According to ML-r2SCAN+rVV10, the single-layer WSe2/In(001) interface has a work of separation without relaxation of 0.37 J/m^2.

At the ML-r2SCAN+rVV10 level, the single-layer ZrS3/graphite interface shows a work of separation without relaxation of 0.32 J/m^2.

At the ML-r2SCAN+rVV10 level, monolayer SnS on Hf(0001) shows a work of separation without relaxation of 4.50 J/m^2.

According to ML-r2SCAN+rVV10, the single-layer MoTe2/Td-WTe2 interface has a work of separation without relaxation of 0.29 J/m^2.

At the ML-r2SCAN+rVV10 level, the single-layer PtS2/HfN(100) interface shows a work of separation without relaxation of 2.63 J/m^2.

At the ML-r2SCAN+rVV10 level, monolayer PtSe2 on Ru(0001) shows a work of separation without relaxation of 1.86 J/m^2.

According to ML-r2SCAN+rVV10, the single-layer PdSe2/IrO2(110) interface has a work of separation without relaxation of 1.06 J/m^2.

At the ML-r2SCAN+rVV10 level, the single-layer arsenene/Pd(111) interface shows a work of separation without relaxation of 2.00 J/m^2.